ML-r2SCAN predicts that Ru and Si on each other's sites in Ba2SrSi3Ru3 in P4/nmm (charge: 0) has a site-exchange energy for two neighboring atoms of 3.5 eV.

ML-r2SCAN+rVV10 gives Ti3Al(10-10) (P63/mmc) on top of BeO(10-10) (P63mc) (remark: this method failed a lab check) a work of separation W_sep of 1.4 J/m².